A fitted model's guesses for known or invented materials (not calculations).

ML-hybrid DFT (HSE06) gives Ta₅Mg₂Li₆Sb₅O₃₀ [P1, triclinic] an estimated band gap of 4.65 eV.
ML-hybrid DFT (HSE06) gives GeSn₂S₃ [R3m, rhombohedral] an estimated band gap of 0.31 eV.
ML-hybrid DFT (HSE06) predicts that Sr2VWO6 [P4/mmm] has an estimated band gap of 0.13 eV.
ML-hybrid DFT (HSE06) gives GdGa₂O₆ [Pbcn, orthorhombic] an estimated band gap of 1.89 eV.
ML-hybrid DFT (HSE06) gives BaAlIr [P4/nmm, tetragonal] an estimated band gap of 0.00 eV.
ML-hybrid DFT (HSE06) gives BeSe₂O₅ [P-1, triclinic] an estimated band gap of 4.77 eV.
ML-hybrid DFT (HSE06) gives PbV₄C₃O₁₅ [Cmm2, orthorhombic] an estimated band gap of 2.87 eV.
ML-hybrid DFT (HSE06) gives Mo₃HgSe₆ [P2₁, monoclinic] an estimated band gap of 1.18 eV.
ML-hybrid DFT (HSE06) predicts that CsRbSnTe3 [P-1] has an estimated band gap of 1.78 eV.
ML-hybrid DFT (HSE06) gives Sn₂MgCaS₄ [R-3m, rhombohedral] an estimated band gap of 1.37 eV.
ML-hybrid DFT (HSE06) predicts that C₁₈H₃₀Br₂N₆O₈ [P-1, triclinic] has an estimated band gap of 3.91 eV.
ML-hybrid DFT (HSE06) predicts that SnBa₄As₄ [P-43n, cubic] has an estimated band gap of 1.48 eV.
ML-hybrid DFT (HSE06) predicts that FeZn₃₀CuO₃₂ [P4/mmm, tetragonal] has an estimated band gap of 1.47 eV.
ML-HSEsol predicts that TaFr₂NBr₄ [P4mm, tetragonal] has an estimated band gap of 3.07 eV.
ML-hybrid DFT (HSE06) gives MgAl(HPO4)(PO4)·2H2O [P21] an estimated band gap of 7.33 eV.
ML-HSE06+D3 predicts that Sn3SiS8 [P-3m1] has an estimated band gap of 1.97 eV.
ML-HSE06+D3 gives NbTl3V2Se9 [Pnma] an estimated band gap of 1.23 eV.
ML-HSEsol gives CrMgSr₂N₄ [Pna2₁, orthorhombic] an estimated band gap of 2.63 eV.
ML-hybrid DFT (HSE06) gives GaSr₈C₄ [R-3m, rhombohedral] an estimated band gap of 0.00 eV.
ML-hybrid DFT (HSE06) gives PrSr₂TlO₅ [Ima2, orthorhombic] (remark: 4f levels left out) an estimated band gap of 2.34 eV.
ML-hybrid DFT (HSE06) predicts that Bi₂ScRb₃S₃O₃ [C2/m, monoclinic] has an estimated band gap of 2.45 eV.
ML-GW (G0W0 from r²SCAN) predicts that Ga₂Cd₅Zn₂Mg₂Te₁₂ [P-1, triclinic] has an estimated band gap of 2.13 eV.
ML-hybrid DFT (HSE06) gives Ni₄Hf₃CaAs₃ [Pm-3m, cubic] an estimated band gap of 0.00 eV.
ML-hybrid DFT (HSE06) predicts that CeBaLi₂S₄ [P2/m, monoclinic] has an estimated band gap of 2.03 eV.
ML-hybrid DFT (HSE06) predicts that Cu₂NaGeSe₄ [I-42m, tetragonal] has an estimated band gap of 0.00 eV.
ML-DD-r²SCANH with spin-orbit coupling predicts that CoHgRb₂Cl₄ [I-42m, tetragonal] has an estimated band gap of 4.53 eV.
ML-hybrid DFT (HSE06) gives OsBiO₄ [P2₁/c, monoclinic] an estimated band gap of 1.44 eV.
ML-hybrid DFT (HSE06) gives TiCoLi₄O₆ [C2, monoclinic] an estimated band gap of 3.02 eV.
ML-hybrid DFT (HSE06) predicts that ScHgTlF₆ [P312, trigonal] has an estimated band gap of 4.32 eV.
ML-HSEsol gives AlSi2AsTe6 [R3] an estimated band gap of 1.37 eV.
ML-hybrid DFT (HSE06) gives CoLaKO₃ [Cmcm, orthorhombic] an estimated band gap of 3.35 eV.
ML-hybrid DFT (HSE06) gives Rb4SeBr6 [R-3c] an estimated band gap of 3.26 eV.